{"compound": "cubic Cs6Rb3Y2BiI18", "space_group": "Fm-3m, No. 225", "method": "ML-r2SCAN + spin-orbit coupling", "valence-band spin-splitting coefficient α [eV Å]": 0.0000}